{"formula": "double-layer MnS2", "xc": "ML-r²SCAN+rVV10", "remark": "this method failed a lab check", "work of separation [J/m²]": 0.301}
{"formula": "double-layer InTeCl", "xc": "ML-r²SCAN+rVV10", "remark": "this method failed a lab check", "work of separation [J/m²]": 0.211}
{"formula": "double-layer VCl2", "xc": "ML-r²SCAN+rVV10", "remark": "this method failed a lab check", "work of separation [J/m²]": 0.203}
{"formula": "double-layer VRhCl4", "xc": "ML-r²SCAN+rVV10", "remark": "this method failed a lab check", "work of separation [J/m²]": 0.236}
{"formula": "double-layer PtTeS", "xc": "ML-r²SCAN+rVV10", "remark": "this method failed a lab check", "work of separation [J/m²]": 0.359}
{"formula": "double-layer TaTe2", "xc": "ML-r²SCAN+rVV10", "remark": "this method failed a lab check", "work of separation [J/m²]": 0.413}
{"formula": "double-layer Ir3S4", "xc": "ML-r²SCAN+rVV10", "remark": "this method failed a lab check", "work of separation [J/m²]": 0.493}
{"formula": "double-layer NbPd2Te3", "xc": "ML-r²SCAN+rVV10", "remark": "this method failed a lab check", "work of separation [J/m²]": 0.378}
{"formula": "double-layer SnTe2", "xc": "ML-r²SCAN+rVV10", "remark": "this method failed a lab check", "work of separation [J/m²]": 0.323}
{"formula": "double-layer Nb3GeCl7", "xc": "ML-r²SCAN+rVV10", "remark": "this method failed a lab check", "work of separation [J/m²]": 0.239}
{"formula": "double-layer CuBiP2S6", "xc": "ML-r²SCAN+rVV10", "remark": "this method failed a lab check", "work of separation [J/m²]": 0.266}
{"formula": "bilayer SnTiTe3", "xc": "ML-r²SCAN+rVV10", "remark": "this method failed a lab check", "work of separation [J/m²]": 0.328}
{"formula": "double-layer SnTe", "xc": "ML-r²SCAN+rVV10", "remark": "this method failed a lab check", "work of separation [J/m²]": 0.387}
{"formula": "double-layer Ta3SiTe6", "xc": "ML-r²SCAN+rVV10", "remark": "this method failed a lab check", "work of separation [J/m²]": 0.362}
{"formula": "double-layer CsGe2H3O3", "xc": "ML-r²SCAN+rVV10", "remark": "this method failed a lab check", "work of separation [J/m²]": 0.244}
{"formula": "double-layer Mg2Al2Te5", "xc": "ML-r²SCAN+rVV10", "remark": "this method failed a lab check", "work of separation [J/m²]": 0.227}
{"formula": "double-layer PdS", "xc": "ML-r²SCAN+rVV10", "remark": "this method failed a lab check", "work of separation [J/m²]": 0.496}
{"formula": "double-layer SnI2", "xc": "ML-r²SCAN+rVV10", "remark": "this method failed a lab check", "work of separation [J/m²]": 0.186}
{"formula": "double-layer W3S2", "xc": "ML-r²SCAN+rVV10", "remark": "this method failed a lab check", "work of separation [J/m²]": 0.481}
{"formula": "bilayer SrCl2O4", "xc": "ML-r²SCAN+rVV10", "remark": "this method failed a lab check", "work of separation [J/m²]": 0.317}
{"formula": "double-layer VAgAs2Se6", "xc": "ML-r²SCAN+rVV10", "remark": "this method failed a lab check", "work of separation [J/m²]": 0.306}
{"formula": "double-layer Cd3Lu2S6", "xc": "ML-r²SCAN+rVV10", "remark": "this method failed a lab check", "work of separation [J/m²]": 0.397}
{"formula": "bilayer AlO (space group 194)", "xc": "ML-r²SCAN+rVV10", "remark": "this method failed a lab check", "work of separation [J/m²]": 0.301}
{"formula": "double-layer AsI3", "xc": "ML-r²SCAN+rVV10", "remark": "this method failed a lab check", "work of separation [J/m²]": 0.209}